formula & symmetry & functional & remark & result \\
\hline
Hf$_{0.7}$Ga$_{0.3}$O$_{1.85}$ on top of SiGe & - & ML-r2SCAN with hybrid band edges & a learned potential made the glass; this method failed a lab check & conduction band offset (CBO, Hf$_{0.7}$Ga$_{0.3}$O$_{1.85}$ relative to SiGe) 1.65 eV \\
YSnF6 & R-3 & ML-DFT-HSE06 & - & clamped-ion dielectric permittivity ε(∞) 2.24 \\
MgIn & P4/mmm & ML-DFT-r2SCAN & - & modulus of rigidity (G) 17.9 GPa \\
V(110)/1L-GaTe contact & - & ML-r2SCAN+rVV10 & - & unrelaxed work of adhesion 1.40 J m⁻² \\
a-AlO$_{1.39}$N$_{0.07}$ & - & ML-r2SCAN+rVV10 & a learned potential made the glass & Young's modulus E 169 GPa \\
Rh$_{2}$O$_{2}$Se & I4/mmm & ML-DFT-r2SCAN & - & predicted band-gap energy 0.00 eV \\
La$_{3}$CdO(111) surface & Pm$\bar{3}$m & ML-r2SCAN+rVV10 & - & specific surface energy 1.17 J m⁻² \\
LaVO$_{4}$(010) surface & Cmcm & ML-DFT-r2SCAN & - & specific surface energy 0.57 J m⁻² \\